Calculated results with some random noise added

HfO2 in Pca21, +4 state of Sn in interstitial configuration, polar orthorhombic by approximate r2SCAN (remark: r2SCAN's barrier changed by +0.41 eV from the smaller supercell to the larger, so it may not be converged in the cell's size) → energy barrier for diffusion (excluding formation) (along [0 0 1]) 2.81 eV